Approximate values from a learned model for known or invented materials

When Ti₄AgRbP₂S₂₀ (space group No. 1) is calculated with ML-HSEsol, the total (electronic + ionic) dielectric constant is 9.5.
We ran ML-r2SCAN+U on the (101) surface of MnCr2VO6 (space group P1) (from the bulk band edges) and found that its IP is 4.97 eV.
We ran ML-r2SCAN+rVV10, without spin-orbit coupling, over all directions on ZnTiTa₂O₈ (zinc titanium tantalum oxide) (space group No. 15) and found that its electron effective mass is 3.1 m₀.
When melt-quenched amorphous Fe₀.₅₆Zr₀.₂₃Ba₀.₁₁Ta₀.₁ is calculated with ML-r²SCAN (remark: a learned potential made the glass; the modulus is about 15% above a fully relaxed glass's), the Young's modulus (Y) is 61 GPa.
We ran ML-r²SCAN on AgGeF₆ (space group No. 10) (absolute temperature 300 K) and found that its lattice contribution to thermal conductivity in the isotopically pure limit is 2.44 W/(m·K).
We ran ML-r2SCAN+rVV10 on Cd and Ge on each other's sites in Cd2GeSe3 (space group Imm2) (charge: 0) and found that its E_f (close antisite pair) is -0.08 eV.
We ran ML-r²SCAN on K-doped Rh at 600 K and found that its Gibbs free energy of grain boundary segregation is -1.73 eV.
When Na2ZnSn4Si (space group I-42m) is calculated with ML-HSE06, the estimated bandgap energy is 0.50 eV.
We ran ML-r²SCAN on intermetallic Sr₃Mg₂Pd₄ (space group No. 12) and found that its modulus of rigidity is 21.0 GPa.
When Cu8IrIn2 (space group C2/m) is calculated with ML-r²SCAN, the estimated bandgap energy is 0.00 eV.
We ran ML-r²SCAN on VMn₂Co₃B₃ (vanadium manganese cobalt boride) (space group No. 51) and found that its modulus of rigidity is 163 GPa.
We ran ML-r²SCAN on CsSbB2C14 (space group P2/m) and found that its estimated bandgap energy is 0.00 eV.
When osmium(0001)/Ca-terminated calcium zirconate (010) is calculated with ML-r2SCAN+rVV10 with HSE06 band edges, the Schottky barrier to the conduction band is 2.13 eV.
We ran ML-r²SCAN on the amorphous zirconia–crystalline IrNb interface, with 2 O/nm² at the interface (remark: a learned potential made the glass) and found that its unrelaxed interfacial separation energy per unit area is 4.20 J/m2.
When ZnGaON (space group Pmc21) is calculated with ML-r²SCAN, the hole eff. mass is 1.15 m₀.
We ran ML-r²SCAN on RhPt₃Ir₂Hg₅Fe (space group No. 1) and found that its bulk modulus is 148 GPa.